Machine-learning estimates for known or invented materials (not first-principles results)

## Tl3Cr gate on amorphous Al2O3
ML-r²SCAN results
remark: a learned potential made the glass
work per unit area to separate the interface without relaxation: 0.38 J/m2

## CsAuSnS3 (C2/m)
ML-r²SCAN+rVV10 results
mean linear CTE at 300 K: 20.7 ppm/K